Output of a DFT surrogate for real and hypothetical materials

Within ML-r2SCAN+U, Cs2Cu3O4 in No. 166 is found to have a compression modulus of 40.9 GPa.
Within ML-DFT-r2SCAN, the (110) surface of CuLa5S8 in No. 216 (from the bulk band edges) is found to have a valence band maximum below the vacuum level of 4.91 eV.
Within ML-DFT-r2SCAN, Ru and Sb on each other's sites in RuSb2 in Pnnm (charge: 0) is found to have a swap energy ΔE_swap for two nearby atoms of 4.96 eV.
amorphous Sn52Sb48 oxide was studied in ML-r2SCAN+rVV10 (remark: a learned potential made the glass), where its E_form equals -1.61 eV per atom.
Within ML-DFT-r2SCAN, the (10-1) surface of TaSiTeS in No. 10 is found to have a surface energy of 0.08 J m⁻².
Within ML-HSE06+SOC, an AlAs0.75P0.25/In0.0625Al0.9375As0.625P0.375 heterostructure, (001) orientation, at the in-plane lattice constant of GaAs (remark: this method failed a lab check) is found to have a barrier height for electrons going from AlAs0.75P0.25 to In0.0625Al0.9375As0.625P0.375 of 0.00 eV.
Within ML-RPBE, the (21-31) surface of YUTePd7 in No. 148 is found to have an adsorption energy of CO calculated with the RPBE functional of -1.03 eV.
Within ML-r2SCAN+rVV10, Re(0001) on VSi-ended V3Si(001) (A15 structure) (remark: this method failed a lab check) is found to have a separation work of 4.98 J m⁻².
A Cl-on-Se substitution in BiRhSe in No. 198 was studied in ML-DFT-HSE06 (remark: further charges may be stable), where its acceptor ionization energy (0/−) equals 0.85 eV.
Mo2MnRu3Zn2 in Pn-3m was studied in ML-DFT-r2SCAN, where its estimated E_gap equals 0.00 eV.
Within ML-r2SCAN+rVV10, K2SrLaNdCl10 in No. 10 is found to have an effective mass of electrons of 25.8 m_e.
double perovskite Sr2DySbO6 was studied in ML-r2SCAN+rVV10, where its compression modulus equals 153 GPa.
Ce vacancy in Tl2CeNpS4 in P2/m was studied in ML-r2SCAN+rVV10 with HSE06 band edges (remark: further charges may be stable), where its acceptor ionization energy (0/−) equals 0.51 eV.
Within ML-DFT-r2SCAN, Ta2SO4 in No. 1 is found to have an ε(0) of 23.0.
Ir4Zn5Ga in No. 166 was studied in ML-DFT-r2SCAN (remark: without LO-TO splitting), where its highest-frequency Γ mode without LO–TO splitting equals 251 cm^-1.
the HfSiO4–crystalline Nb3ZrN4 interface was studied in ML-DFT-r2SCAN (remark: a learned potential made the glass; this method failed a lab check), where its gate electrode EWF equals 4.28 eV.